Formula  Space group  Case  Functional  Remark  Result
Ga  P63/mmc  dilute Al solute  ML-r2SCAN  -  solution energy E$_{sol}$ (elemental solute reference) 0.27 eV
amorphous La41Ta41Si18 oxide  -  -  ML-r2SCAN  a learned potential made the glass  estimated electronic gap counting tail states 4.08 eV
tetragonal Cd$_2$Sr$_2$As$_2$O  I4/mmm  -  ML-r2SCAN and r2SCAN+rVV10  -  ε(0) 23.2
orthorhombic magnesium dititanate  Cmcm  aluminum atom occupying a magnesium lattice site (AlMg), in the growth regime where the defect forms most readily  ML-r2SCAN with HSE06 band edges  further charges may be stable  defect formation energy E^f for a mid-gap Fermi level -1.27 eV
Rb2Hg7S8  P-3m1  -  ML-r2SCAN+rVV10  -  hole mass 1.21 m_0
glassy Fe$_{64}$S$_{30}$Ge$_6$  -  -  ML-r2SCAN+rVV10  a learned potential made the glass  Young modulus 94 GPa
RaInCuS2  P21/c  (100) surface  ML-r2SCAN  -  IP 4.00 eV
triclinic Y$_6$Mg$_3$O$_2$N$_2$Se$_6$F$_2$  P$\bar{1}$  -  ML-r2SCAN+rVV10, averaged at 300 K  -  average hole effective mass 1.31 m_0
tetragonal Mg$_2$Cd$_3$Cu$_3$Se$_8$  I$\bar{4}$2m  -  ML-r2SCAN, quasi-harmonic to first order  -  mean linear thermal expansion coefficient at room temperature from r2SCAN 6.8 ×10⁻⁶ K⁻¹
Sc(0001) contact to monolayer phosphorene  -  -  ML-r2SCAN+rVV10  -  unrelaxed work of separation W$_{sep}$ 4.81 J m⁻²
Ag  Fm-3m  dilute W solute  ML-r2SCAN  -  solution energy E$_{sol}$ (elemental solute reference) 3.40 eV
monoclinic GaCrBr$_6$  C2  -  ML-r2SCAN+U+rVV10  -  electron effective mass 5.3 m_0